# Predictions of a model fitted to DFT for known or invented materials (not calculations)

When Ti3NbSe8 in R-3m is calculated with ML-r2SCAN+rVV10, the interband contribution to ε2 at 1 eV is 14. We ran ML-DFT-r2SCAN on Ba3Cu11 in Immm and found that its interband contribution to ε2 at 1 eV is 31. We ran ML-DFT-r2SCAN on PdEuS2 in R3m and found that its interband contribution to ε2 at 1 eV is 10. We ran ML-DFT-r2SCAN on BaCaPd in P3m1 and found that its interband contribution to ε2 at 1 eV is 28. When ZrCu2Ga3 in C2/m is calculated with ML-DFT-r2SCAN, the interband contribution to ε2 at 1 eV is 34. When Cu12GaZr5 in Immm is calculated with ML-DFT-r2SCAN, the interband contribution to ε2 at 1 eV is 46. We ran ML-DFT-r2SCAN on CaCuZn in Pnma and found that its interband contribution to ε2 at 1 eV is 30. We ran ML-DFT-r2SCAN on BaRuCu2In in P4/mmm and found that its interband contribution to ε2 at 1 eV is 9. When NaNi3B2 in P6422 is calculated with ML-DFT-r2SCAN, the interband contribution to ε2 at 1 eV is 32. When La3SnRuAu3 in P-3m1 is calculated with ML-DFT-r2SCAN, the interband contribution to ε2 at 1 eV is 33. When Ba2MgIn4Sn3 in P-4m2 is calculated with ML-DFT-r2SCAN, the interband contribution to ε2 at 1 eV is 28. When Pd2Si in R-3m is calculated with ML-DFT-r2SCAN, the interband contribution to ε2 at 1 eV is 20. When NdPtGa in Pnma is calculated with ML-DFT-r2SCAN, the interband contribution to ε2 at 1 eV is 43. We ran ML-r2SCAN+rVV10 on AlZr2Te4 in Imm2 and found that its interband contribution to ε2 at 1 eV is 9. We ran ML-DFT-r2SCAN on La3Mg2Ga in P-3m1 and found that its interband contribution to ε2 at 1 eV is 32. We ran ML-DFT-r2SCAN on TbRu3B2 in P6/mmm and found that its interband contribution to ε2 at 1 eV is 47. We ran ML-DFT-r2SCAN on Ba4Mg8NiRh3Br4 in P4/mmm and found that its interband contribution to ε2 at 1 eV is 7. We ran ML-DFT-r2SCAN on Mn6AsSeS2 in I-4m2 and found that its interband contribution to ε2 at 1 eV is 11. We ran ML-DFT-r2SCAN on ZrWMnZn in F-43m and found that its interband contribution to ε2 at 1 eV is 43. We ran ML-DFT-r2SCAN on YNa6Bi2 in P4/mmm and found that its interband contribution to ε2 at 1 eV is 14. We ran ML-DFT-r2SCAN on BaIr2OSb in P21/m and found that its interband contribution to ε2 at 1 eV is 16. We ran ML-DFT-r2SCAN on Ca3Mg in Immm and found that its interband contribution to ε2 at 1 eV is 16. We ran ML-DFT-r2SCAN on La2MgP2 in P4/mbm and found that its interband contribution to ε2 at 1 eV is 11. When Hf4Ti4Bi in I41/amd is calculated with ML-DFT-r2SCAN, the interband contribution to ε2 at 1 eV is 40. We ran ML-DFT-r2SCAN on Mg7AlZnPt16Rh7 in P4mm and found that its interband contribution to ε2 at 1 eV is 48. When Ba2Zn4Al3Ge in P-4m2 is calculated with ML-DFT-r2SCAN, the interband contribution to ε2 at 1 eV is 24. We ran ML-DFT-r2SCAN on ordered In0.5Ga0.5Zn2 in C2/m and found that its interband contribution to ε2 at 1 eV is 53. When Sr3GeN in Pm-3m is calculated with ML-r2SCAN+rVV10, the interband contribution to ε2 at 1 eV is 7. When Ca2Ag5Rh4 in Fmmm is calculated with ML-DFT-r2SCAN, the interband contribution to ε2 at 1 eV is 39. When YAuFe6 in P4/mmm is calculated with ML-DFT-r2SCAN, the interband contribution to ε2 at 1 eV is 40. We ran ML-DFT-r2SCAN on LaSc5AlCuPd4 in P3 and found that its interband contribution to ε2 at 1 eV is 38. When RhIrAl2 in Fm-3m is calculated with ML-DFT-r2SCAN, the interband contribution to ε2 at 1 eV is 25.